# Learned estimates of DFT results for possibly hypothetical materials (not first-principles results)

Hf<sub>4</sub>Cd<sub>2</sub>BaO<sub>11</sub> (C2/c) by ML-r2SCAN+U -> K<sub>0</sub> 143 GPa
tetragonal NbPd<sub>3</sub>(001) on tetragonal BaTiO<sub>3</sub>(100) by ML-r2SCAN+rVV10 with HSE06 band edges (remark: this method failed a lab check) -> E<sub>c</sub> − E<sub>F</sub> at the interface 0.14 eV
C<sub>14</sub>H<sub>26</sub>ZnF<sub>2</sub>O<sub>14</sub>S<sub>2</sub> (P-1) by ML-r2SCAN+rVV10 -> effective hole mass 10.9 m_e
Hf<sub>4</sub>CaSr<sub>2</sub>Ge<sub>2</sub>O<sub>15</sub> (R3), 300 K by ML-r2SCAN meta-GGA -> lattice thermal conductivity without isotope scattering 2.43 W m-1 K-1
orthorhombic InSbS<sub>3</sub>(001) on a C-type Gd<sub>2</sub>O<sub>3</sub>(110) substrate by ML-r2SCAN+rVV10 (remark: this method failed a lab check) -> ideal work of separation 0.64 J m⁻²
Ta<sub>0.7</sub>Ca<sub>0.3</sub>O<sub>1.25</sub>N<sub>0.53</sub>/GaN heterojunction by ML-r2SCAN with hybrid band edges (remark: a learned potential made the glass; this method failed a lab check) -> electron injection barrier 1.00 eV
AlAg<sub>2</sub>BS<sub>4</sub> (I-4), interchange of one Al atom and one B atom, charge: 0 by ML-r2SCAN meta-GGA -> defect formation energy E<sub>form</sub> of a closely spaced antisite pair 0.25 eV
TiSr<sub>2</sub>O<sub>3</sub>F<sub>2</sub> (P4/nmm), V<sub>O</sub> center by ML-HSE06 hybrid DFT (remark: further charges may be stable) -> (0/+1) CTL above the VBM 3.32 eV
C<sub>12</sub>H<sub>19</sub>NO<sub>6</sub> (P-1), O vacancy hopping, ion charge: 1, path: the easiest by ML-r2SCAN+rVV10 on a learned potential's paths -> diffusion energy barrier 1.01 eV
Y<sub>3</sub>La/SiO<sub>2</sub> stack by ML-r2SCAN meta-GGA (remark: a learned potential made the glass) -> W<sub>sep</sub> (unrelaxed) 3.49 J m⁻²
SrHf<sub>0.5</sub>Ti<sub>0.5</sub>O<sub>3</sub>/LaScO<sub>3</sub> heterojunction grown on Sr<sub>0.5</sub>Ca<sub>0.5</sub>SnO<sub>3</sub>(001) by an ML model of a dielectric-dependent hybrid + spin-orbit coupling (remark: this method failed a lab check) -> band offset VBM(first layer) − VBM(second layer) -0.16 eV
CdSe (F-43m), Se migration by the interstitial mechanism, path: the easiest by ML-r2SCAN+rVV10 on a learned potential's paths -> diffusion energy barrier 0.20 eV
ordered CdAs<sub>0.25</sub>P<sub>0.75</sub> (P2<sub>1</sub>), 300 K by ML-r2SCAN+rVV10 -> lattice thermal conductivity without isotope scattering 1.57 W m-1 K-1
In2Sc2TeSe3 (P-1), Te vacancy, in the growth that favours it most by ML-r2SCAN with HSE06 band edges (remark: further charges may be stable) -> formation energy with the Fermi level at midgap 1.96 eV
Td-WTe<sub>2</sub>–monolayer MoSSe (S side down) interface by ML-r2SCAN+rVV10 with HSE06 band edges (remark: this method failed a lab check) -> E<sub>c</sub> − E<sub>F</sub> at the interface 0.33 eV
GaRhIr<sub>2</sub> (Fm-3m) by ML-r2SCAN meta-GGA -> bare plasma frequency ω<sub>pl</sub> 5.45 eV
Ba3CoO (P63/mmc) by ML-r2SCAN meta-GGA -> K<sub>0</sub> 20.5 GPa
cubic GaP(100) on a rhombohedral Ga<sub>3</sub>PO<sub>7</sub>(11-20) substrate by ML-r2SCAN+rVV10 (remark: this method failed a lab check) -> ideal work of separation 1.93 J m⁻²
GaPtSi<sub>2</sub> (103) (I4/mmm) by ML-r2SCAN meta-GGA -> electron work function 4.63 eV
NaSbO<sub>3</sub>/KTaO<sub>3</sub> heterojunction grown on PbZrO<sub>3</sub>(001) by an ML model of a dielectric-dependent hybrid + spin-orbit coupling (remark: this method failed a lab check) -> band offset VBM(first layer) − VBM(second layer) -0.27 eV
CoRuSe4 (Fmmm), (111) surface by ML-r2SCAN meta-GGA -> electron work function 5.15 eV
PdNi<sub>7</sub>Ge<sub>8</sub> (P-1), V<sub>Ge</sub><sup>×</sup> center, Ge-rich chemical potentials by ML-r2SCAN meta-GGA -> defect formation energy 1.38 eV
YAg<sub>3</sub>F<sub>7</sub> (Cm) by ML-HSE06 hybrid DFT -> ε<sub>∞</sub> 4.12
InAsSb (Sb content 6.25%)/InAlP (In content 93.75%) heterojunction grown on GaSb(110) by ML-HSE06 + spin-orbit coupling (remark: this method failed a lab check) -> band offset CBM(second layer) − CBM(first layer) 0.30 eV